Estimated by a model fitted to DFT

Task: estimate the ML-HSE06 result for P on O's site next to Sn on Zr's site in monoclinic ZrO2 in P21/c (remark: shallow levels aren't counted).
Answer: (-1/-3) transition level above the valence band 4.61 eV

Q: What does ML-predicted HSE06 give for a complex of Hf-site B and a Co interstitial defect in o-HfO2 in Pca21, orthorhombic (remark: shallow levels aren't counted)?
A: The (-1/-2) double acceptor level below the conduction band is 1.11 eV.